crystal; symmetry; case; method; remark; result
Ni₂CrGa intermetallic; No. 225; -; ML-r2SCAN; -; unscreened free-carrier plasma energy ħω_p 4.84 eV
BaNiCuAl₅ intermetallic; No. 44; -; ML-r2SCAN; -; unscreened plasma energy (minimum over polarisation directions) 4.25 eV
Ac₃NbO₇ (actinium niobium oxide); No. 12; (201) slab, from the bulk band edges; ML-r2SCAN; -; electron affinity (EA) 2.27 eV
La3ScPa4S16; Cmcm; -; ML-r2SCAN+rVV10; -; me*[001] 4.9 m0
BaPtO3; Pbca; -; ML-r2SCAN with spin–orbit coupling; -; spin splitting of the conduction band 0.0 meV
RuP; C2/m; -; ML-r2SCAN+rVV10; -; hydrostatic bulk modulus 209 GPa
CaAg2ZrF8; I-4; -; ML-r2SCAN with spin–orbit coupling; -; spin splitting of the conduction band 0.0 meV
ScIn₃Sn₂ intermetallic; No. 65; -; ML-r2SCAN; -; E_form (SOC) -0.17 eV per atom
Li4GaSbO6; C2; -; ML-r2SCAN with spin–orbit coupling; -; r2SCAN gap with SOC 4.53 eV
Rb2KUCl6; Fm-3m; -; ML-r2SCAN+U shifted to the HSE06 gap; -; estimated blueshift of the absorption onset from the bandgap 0.080 eV
Ba₂As₇I; No. 11; at 300 K; ML-r2SCAN+rVV10; -; lattice thermal conductivity κl in the c direction 0.71 W/(m K)
Th₁₂Co₆Tl intermetallic; No. 204; -; ML-r2SCAN; -; spin wave (SW) bandwidth WSW 145 meV
W(110) on MgTiO3(10−14) (ilmenite structure); -; -; ML-r2SCAN+rVV10; this method failed a lab check; Wad (capped at 2γ_metal) 1.74 J/m2
Ca₃SrAu intermetallic; No. 65; -; ML-r2SCAN; -; C11 37 GPa
P₄SeS; No. 47; -; ML-r2SCAN+rVV10; -; atomization energy per atom 3.37 eV per atom
Zn₄Se₃S; No. 160; point defect Hᵢ; ML-r2SCAN, against HSE06's band edges; -; energy separation between the deepest defect level and the nearest band edge 0.87 eV